Estimates, from a fitted model

# ML-estimated atomic volume [Å³]; ML-estimated Debye temperature [K]
CoH2C6SO4, 13.83, 270
BaPt2B2 (space group I4/mmm), 17.19, 280
YCu7Cl5O6, 15.77, 280
YbCeSe2.8O0.2, 25.1, 220
Mo0.86W0.14Te2, 25.0, 190
Zn0.9Cd0.1H7C2Se3NO8, 11.47, 260
Cs3LiSe13 (space group P2/c, monoclinic), 32.3, 140
NdGe2Ir2 (space group I4/mmm, tetragonal), 17.78, 290
La5In3H, 29.5, 190
LiCo2H3S2O8 (space group P-1, triclinic), 10.43, 410
PGa5, 20.2, 290
PbH6CI3S3, 21.5, 140
Cs7CuP4ClO14 (space group Cc, monoclinic), 20.5, 230
Li2Ni2B12O21, 8.81, 750
Li4Sr3Si1.97Ge0.03N6 (space group C2/m, monoclinic), 12.33, 520
Cs2MgVO4, 18.81, 270
Cs2Cu9Se11, 22.7, 190
La2CdO4, 16.20, 340
SnBrF (space group Pnma, orthorhombic), 24.3, 150
IrC3S1.5Se1.5O12F3 (space group P21/c, monoclinic), 14.36, 240
PrSb12Rh4 (space group Im-3), 23.7, 250
LiEu3SiBr3O4, 20.0, 250
Rb2Ta3Cl9, 25.8, 160
TiNi2Pt, 12.68, 420
Li4Zr5S12, 20.4, 320
C7H6Cl2Dy3Se (space group P-1, triclinic), 13.48, 270
C10H3Br6NO, 16.85, 160
SeC2Br2N2, 22.0, 150
RbCoO2, 16.26, 310
Ga2SMoO6, 15.03, 320
Lu5Cu24, 14.37, 290
RbGdNiWO6, 12.95, 370